Surrogate-model predictions

formula & space group & system & theory & remark & result \\
\hline
SiC & F-43m & Sn_C bound to a nearest-neighbour C vacancy in charge state -1, 3C & ML-predicted r2SCAN & - & migration barrier 5.71 eV \\
monoclinic ZrO2 & - & Na interstitial paired with C at a site normally held by O at nearest-neighbour distance & surrogate HSE06 & - & neutral complex dissociation energy 2.58 eV \\
beta-Ga2O3 & C2/m & Re on the Ga site next to an O_i interstitial & ML-predicted HSE06 & shallow levels aren't counted & energy of the +3/+2 transition below the conduction band bottom 3.21 eV \\
θ-Al2O3 & - & K_Al-Mn_i complex & ML-HSE06 & - & reaction energy gain for K_Al(0) + Mn_i(+2) → K_Al–Mn_i(+2) 2.21 eV \\
cubic Sc2O3 & Ia-3 & complex of O substituting for Sc and P substituting for Sc & ML-predicted HSE06 & - & binding energy (positive if they attract) (between neutral defects) 2.76 eV \\
TiO2 & P42/mnm & Fe_Ti + V_Ti complex carrying total charge 0, rutile & surrogate r2SCAN & - & hopping barrier for long-range diffusion 1.91 eV \\
tetragonal SrTiO3 & I4/mcm & nearest-neighbor pair of cadmium in place of one strontium atom and calcium at a titanium site & ML-estimated HSE06 & - & defect-pair binding energy for Ca_Ti(-2) + Cd_Sr(0) → Ca_Ti–Cd_Sr(-2) 0.13 eV \\
polar orthorhombic HfO2 & - & complex of Mn at an interstitial site and Al on the Hf sublattice at nearest-neighbour separation & ML-HSE06 & shallow levels aren't counted & transition level above valence band (-1/-2) 4.91 eV \\
rutile GeO2 & P42/mnm & S on the O site next to a H atom at an interstitial site & surrogate HSE06 & - & binding energy evaluated at the conduction band's bottom 0.15 eV \\
α-quartz SiO2 & P3221 & F_O-Cu_i complex & surrogate HSE06 & shallow levels aren't counted & thermodynamic charge transition level (+3/+2) from the valence band 0.61 eV \\
wurtzite ZnO & - & -2 state of C on Zn moving with a neighbouring V_Zn & surrogate r2SCAN & - & migration barrier 2.12 eV \\
alpha-CaF2 & - & Si atom occupying a Ca site next to a C atom at an interstitial site & ML-HSE06 & - & neutral complex dissociation energy 3.13 eV \\
wurtzite BeO & - & vacancy-assisted Ga on Be sites (with V_Be) with charge -1 & estimated HSE06 & - & rate-limiting migration barrier 1.97 eV \\
bixbyite In2O3 & - & Mo_In-Y_In complex & ML-estimated HSE06 & - & binding energy (positive if they attract) (Mo_In(+3) + Y_In(0) → Mo_In–Y_In(+3)) 0.11 eV \\
2H-WSe2 & P63/mmc & substitutional Ge on the W site and C at a site normally held by W side by side & ML-predicted HSE06 & shallow levels aren't counted & transition level below conduction band (-1/-2) 0.72 eV \\
zinc-blende GaAs & - & Ga on As's site next to W on Ga's site & surrogate HSE06 & - & binding energy associated with Ga_As(-1) + W_Ga(+2) → Ga_As–W_Ga(+1) 2.17 eV \\
HfZrO4 & Pc & interstitial Fe atom and Mg at a site normally held by Hf on neighbouring sites, an ordered alloy & estimated HSE06 & - & Fermi-level-dependent binding energy at the host's own trapped hole's level 0.57 eV \\
wurtzite AlN & P63mc & complex of carbon replacing an aluminum atom and zinc on the aluminum site & estimated HSE06 & shallow levels aren't counted & position of the -2/-3 level above the VBM 5.38 eV \\
wurtzite GaN & - & Si on Ga's site next to interstitial O & ML-HSE06 & - & E_B (neutral) 0.7 eV \\
diamond cubic Si & Fd-3m & Li_i defect paired with O at a site normally held by Si at nearest-neighbour distance & ML-predicted HSE06 & shallow levels aren't counted & ε(+1/0) above the valence band maximum 0.65 eV \\
SiGe, ordered as zinc blende (the real alloy is random) & - & Ag_int, q = 0 & ML-r2SCAN & - & migration barrier 0.48 eV \\
InGaZnO4 & P2/m & nearest-neighbor pair of substitutional Te on the O sublattice and Sn on the Ga site, an ordered alloy & estimated HSE06 & - & defect-pair binding energy for Sn_Ga(+1) + Te_O(0) → Sn_Ga–Te_O(+1) -0.06 eV \\
periclase (MgO) & - & N substituting for O next to substitutional Nb on the Mg sublattice & estimated HSE06 & - & binding energy with the Fermi level at the conduction band's bottom 0.51 eV \\
C & Fd-3m & +2 state of interstitially diffusing Ru, diamond-cubic & ML-predicted HSE06 & - & kinetic barrier to long-range diffusion 3.65 eV \\